Rough figures, taken from calculations and perturbed at random.

The predicted interface segregation energy E_seg with respect to bulk Si for the chlorine interstitial defect at the interface formed by Si0.5Ge0.5 on the (111) face of silicon (1.95 x 10^14 cm^-2) (remark: the alloy is an ordered stand-in), using approximate HSE06, is about -0.21 eV.
The approximate r²SCAN functional places the interface segregation energy E_seg with respect to bulk Ge for Al_Ge or Al_Si at the Si0.5Ge0.5/Ge(001) heterointerface (1.55 x 10^14 cm^-2) (remark: the alloy is an ordered stand-in) at about 0.1 eV.
If you need the bulk-to-interface segregation energy ΔE_seg (GaAs bulk reference) for Al in place of Ga or In at the interface of In0.25Ga0.75As on GaAs(001) (0.78×10¹⁴ per cm²), approximate r²SCAN gives 0.04 eV.
The approximate r²SCAN number for the bulk-to-interface segregation energy ΔE_seg (Al0.5Ga0.5As bulk reference) of a substitutional Sn impurity (Al or Ga site) at the Al0.5Ga0.5As/GaAs(001) interface (1.56 x 10^14 cm^-2) is about -0.04 eV.
System: Sn in place of Al or Ga at the interface of AlAs on GaAs(001) (1.56×10¹⁴ per cm²); functional: approximate HSE06; bulk-to-interface segregation energy ΔE_seg (GaAs bulk reference): about 0.00 eV.
[approximate r²SCAN] The bulk-to-interface segregation energy ΔE_seg (InP bulk reference) for a substitutional Be impurity (Al or In site) at the In0.5Al0.5As/InP(001) interface (0.72 x 10^14 cm^-2) is about -0.06 eV.
Estimated bulk-to-interface segregation energy ΔE_seg (GaAs bulk reference) for a substitutional Mg impurity (Al or Ga site) at the Al0.5Ga0.5As/GaAs(001) interface (1.56 x 10^14 cm^-2) (approximate r²SCAN): 0.07 eV.
The bulk-to-interface segregation energy ΔE_seg (InP bulk reference) that approximate r²SCAN assigns to Bi in place of As or P at the interface of In0.5Al0.5As on InP(001) (1.43×10¹⁴ per cm²) is -0.05 eV.
In this work, the bulk-to-interface segregation energy ΔE_seg (InP bulk reference) for H as an interstitial at the interface of In0.5Ga0.5As on InP(001) (1.43×10¹⁴ per cm²) at the approximate r²SCAN level is about 0.0 eV.
Approximate r²SCAN predicts the bulk-to-interface segregation energy ΔE_seg (AlAs bulk reference) for C replacing As at the interface between AlAs and the GaAs(001) substrate (1.56 x 10^14 cm^-2) to be -0.1 eV.
Estimated bulk-to-interface segregation energy ΔE_seg (Si0.75Ge0.25 bulk reference) for substitutional S on Ge or Si sites at the Si0.75Ge0.25/Si(110) interface (1.19 x 10^14 cm^-2) (remark: the alloy is an ordered stand-in) (approximate r²SCAN): 0.00 eV.
